Surrogate-model predictions

R-3m KNdTe2(10-14) on P-4m2 Si3Ge(112) [diamond structure (110)] was studied in estimated r2SCAN+rVV10, where its work of separation W_sep equals 0.75 J/m².
Within estimated r2SCAN+rVV10, P-3m1 Ta2C(10-10) on P21/c Ba2Bi2O5(100) (remark: this method failed a lab check: work of separation) is found to have a work of separation W_sep of 2.25 J/m².
Within estimated r2SCAN+rVV10, a KMgH3(100)/NiO(100) junction is found to have a work of separation W_sep of 0.54 J/m².
a HoTl(110)/IrO2(110) junction was studied in estimated r2SCAN+rVV10, where its work of separation W_sep equals 4.21 J/m².
a Si(111)/Na2O(111) junction was studied in estimated r2SCAN+rVV10, where its work of separation W_sep equals 1.11 J/m².
a NbAs2(20-1)/ScSb(100) junction was studied in estimated r2SCAN+rVV10, where its work of separation W_sep equals 1.23 J/m².
Within estimated r2SCAN+rVV10, a Zr2Si(101)/SrSe(100) junction (remark: this method failed a lab check: work of separation) is found to have a work of separation W_sep of 1.23 J/m².
Within estimated r2SCAN+rVV10, a ZrPtGe(100)/Cr5B3(112) junction is found to have a work of separation W_sep of 4.23 J/m².